Note: every value here is a machine-learned estimate of the named method's result; none was calculated or measured. Some random noise has been added.

For Ce(111) bonded to MoB(110) (α-MoB structure) with F impurities at 9.4e14 cm⁻² in between (remark: this method has passed no lab check, and failed one on pairs that react), the relaxed separation work (lower of the values for leaving the impurity on the film or on the substrate) at the ML-r2SCAN+rVV10 level of theory is 2.5 J/m².
System: the amorphous Sc0.9Al0.1O1.5/Si(001) heterointerface hosting B at a site normally held by Si (remark: an idealized interface; a learned potential made the glass); functional: ML-r2SCAN; segregation energy per dopant atom: -0.67 eV.
The short answer is that the ML-HSE06 attachment energy (one extra neutral interstitial joining a neutral cluster, positive if bound) for Zn at an interstitial site added to the Mg4V complex in Ge (Fd-3m) is 3.0 eV.
For the Se-on-S substitution and the Ta-on-Mo substitution on neighbouring sites in monolayer MoS2, ML-HSE06 gives the neutral-state binding energy as -0.13 eV.
In ML-HSE06, the neutral-pair binding energy associated with the 1NN complex of Be at a site normally held by Ge with the Co interstitial in germanium is 1.8 eV.
We report the ML-HSE06 trap binding energy (last interstitial only, all species neutral, positive if trapped) for a vacancy decorated with one C on adjacent substitutional sites in germanium after capturing one N atom in an interstitial position as about 3.56 eV.
For interstitial Au at the boundary between Si(110) and a film of CoSi (FeSi type) (remark: an idealized interface), we find the ML-r2SCAN dopant segregation energy (best interface site relative to the semiconductor interior, negative if the interface is preferred) to be -2.90 eV.
The ML-HSE06 functional places the vacancy-dopant cluster binding energy (amount by which the neutral cluster lies below all its isolated neutral parts) for the AlSn3V complex in germanium at 2.17 eV.
Checked the ML-HSE06 complex binding energy (sum of the two neutral formation energies minus that of the neutral pair) for a pair of adjacent defects in Si (Fd-3m) comprising a single La atom replacing Si and substitutional O on the Si site and got 3.6 eV.
ML-r2SCAN | the Au(001)/aluminium diboride-type ScB2(10-11) boundary decorated with 5.7 atoms of F per square nanometre (remark: not checked against measurements) | relaxed interfacial work of separation | 0.53 J/m²
The ML-r2SCAN prediction for the dopant segregation energy of substitutional Ga at the boundary between Ge(110) and a film of CaGe (CrB type) (remark: an idealized interface) is 0.02 eV.
If you need the best-site segregation energy for an interface between ErSi and Ge(001) containing Mo at an interstitial site (remark: an idealized interface), ML-r2SCAN gives -1.8 eV.
Modelling the Ga-on-Si substitution at the interface between ZrW2 (relaxed from COD 1540828) and Si(111) (remark: an idealized interface) with ML-r2SCAN, one finds that the energy of segregation (dopant at the optimal interface site minus dopant in the semiconductor) is about -1.0 eV.
With ML-HSE06, the defect-pair binding energy for one F atom in an interstitial position and As at a site normally held by Sc on neighbouring sites in Sc2O3 (Ia-3) (remark: all defects neutral) is 4.0 eV.
